{"compound": "PtZn/ZnS(001) metal-semiconductor junction", "method": "ML-r²SCAN with HSE06 band edges", "remark": "this method failed a lab check", "electron barrier [eV]": 1.50}
{"compound": "ScPd2Ga/Si(100) metal-semiconductor junction", "method": "ML-r²SCAN with HSE06 band edges", "remark": "this method failed a lab check", "electron barrier [eV]": 0.34}
{"compound": "NbPt2/Ge(110) metal-semiconductor junction", "method": "ML-r²SCAN with HSE06 band edges", "remark": "this method failed a lab check", "electron barrier [eV]": 0.60}
{"compound": "Ir2P/ZnTe(001) metal-semiconductor junction", "method": "ML-r²SCAN with HSE06 band edges", "remark": "this method failed a lab check", "electron barrier [eV]": 1.31}
{"compound": "ZrB12/SiGe(110) metal-semiconductor junction", "method": "ML-r²SCAN with HSE06 band edges", "remark": "this method failed a lab check", "electron barrier [eV]": 0.60}
{"compound": "Er5Ga3/3C-SiC(110) metal-semiconductor junction", "method": "ML-r²SCAN with HSE06 band edges", "remark": "this method failed a lab check; 4f levels left out", "electron barrier [eV]": 0.59}
{"compound": "Nb3Te on AlGaAs2(001)", "method": "ML-r²SCAN with HSE06 band edges", "remark": "this method failed a lab check", "electron barrier [eV]": 0.89}
{"compound": "IrSi/6H-SiC(000-1) metal-semiconductor junction", "method": "ML-r²SCAN with HSE06 band edges", "remark": "this method failed a lab check", "electron barrier [eV]": 1.35}